Estimates, from a fitted model

# ML-estimated energy gap [eV]; ML-estimated atomic volume Ω [Å³]; ML-estimated Young's modulus [GPa]; ML-estimated θ_D [kelvins]; ML-estimated energy of formation [eV per atom]
Rb3Y2Cl9 6.5 30.9 23.5 187 -2.53
Ba3In2As0.1P3.9O16 3.9 13.94 91 376 -2.80
Ba0.4Sr1.6ZnWO6 3.6 12.79 148 365 -2.72
Rb3SiS3 3.7 30.4 24.2 190 -1.37
Al0.8Ga0.2N 5.3 10.63 304 846 -1.47
CrSe2O5 3.0 14.13 65 326 -1.34
GeS0.28Se0.72 1.3 22.1 48.8 230 -0.30
MnBi2VO6 1.4 13.31 101 299 -1.85
SrGd2H8 2.8 11.41 98 391 -0.62
Li3GdAs2 (P-3m1, No. 164) 1.0 18.08 98 353 -1.08
NbV2SiAgO10 2.2 13.27 105 412 -2.41
Cu2ZnSn0.92Si0.08S4 1.6 19.81 80 313 -0.60
Mg2CoSeF5 3.4 13.07 98 443 -2.85
CuSiInO4 2.9 11.77 135 441 -2.12
ZnMn1.9Fe0.1O4 (I41/amd, No. 141) 2.1 10.83 164 510 -2.00
AgCuCl3 2.0 21.5 22.0 164 -0.73